# Properties predicted by machine learning

ML-r2SCAN+rVV10 run on rhombohedral Ca5MgSeSrTe6 (R3, #146), 300 K finished: isotopically pure lattice thermal conductivity = 2.23 W/m-K
ML-DFT (r2SCAN) run on tetragonal Cu2MgSe4Ti (I-4, #82) finished: lattice contribution to the thermal conductivity at room temperature (directional average, single isotope per element, r2SCAN + BTE) = 3.18 W/m-K